Estimated by a model fitted to DFT

wurtzite ZnO, nickel atom at an interstitial site next to a zinc atom at an interstitial site by ML-predicted HSE06 -> fixed-charge binding energy (q = +1) 0.47 eV
SiC (F-43m), O_C + V_C complex with charge 0, 3C by ML-HSE06 -> migration barrier 3.98 eV
β-Ga2O3, Al_Ga-Mn_i complex by ML-HSE06 (remark: shallow levels aren't counted) -> transition level for +2/+1 relative to the VBM 2.65 eV
monoclinic ZrO2, one Nb atom in place of a host Zr atom and interstitial Cl side by side by ML-estimated HSE06 -> binding energy (positive if they attract) (between neutral defects) 0.66 eV
zircon, ZrSiO4, Ge on Si's site next to Zn on Si's site by ML-predicted HSE06 -> energy gain upon Ge_Si(0) + Zn_Si(0) → Ge_Si–Zn_Si(0) 0.16 eV
low quartz (SiO2), Se at a site normally held by O and substitutional Ge on the Si site on neighbouring sites by ML-estimated HSE06 -> stabilization energy of the pair in Ge_Si(-1) + Se_O(0) → Ge_Si–Se_O(-1) 0.94 eV
A-La2O3, complex of the Al_La substitutional defect and a single Fe interstitial at nearest-neighbour separation by ML-estimated HSE06 (remark: shallow levels aren't counted) -> transition level above valence band (+3/+2) 1.73 eV
fluorite CaF2, In_Ca-H_i complex by estimated HSE06 (remark: shallow levels aren't counted) -> +2/0 transition level relative to the CBM (downward) 4.34 eV
germanium, mobile interstitial Ga in the -1 charge state by ML-predicted r2SCAN -> migration enthalpy 0.81 eV
BN (F-43m), nearest-neighbor pair of a Cu interstitial and a C atom occupying a B site by ML-HSE06 (remark: shallow levels aren't counted) -> distance of the +1/0 level below the conduction band 2.43 eV
InGaZnO4 (P2/m), nearest-neighbor pair of zinc substituting for gallium and a hafnium atom occupying a zinc site, an ordered alloy by surrogate HSE06 -> neutral complex dissociation energy 3.16 eV
ZrN (Fm-3m), Sc_Zr with a neighbouring V_Zr, rock-salt by ML-predicted r2SCAN -> migration barrier 4.14 eV
diamond, Mn interstitial next to Zn substituting for C by ML-HSE06 (remark: shallow levels aren't counted) -> +1/0 level, VBM-referenced 2.4 eV
bixbyite Y2O3, S occupying one O site as a nearest neighbour of the B_Y substitutional defect by ML-predicted HSE06 (remark: shallow levels aren't counted) -> +4/+2 level, VBM-referenced 1.39 eV
wurtzite GaN, Mo at a site normally held by Ga with Sc occupying one Ga site as its nearest neighbour by ML-HSE06 (remark: shallow levels aren't counted) -> ε(+3/+2) − E_V 0.81 eV
monoclinic HfO2, Ba in place of one Hf atom paired with an extra, interstitial Cr atom by ML-predicted HSE06 -> stabilization energy of the pair in Ba_Hf(0) + Cr_i(+4) → Ba_Hf–Cr_i(+4) 0.3 eV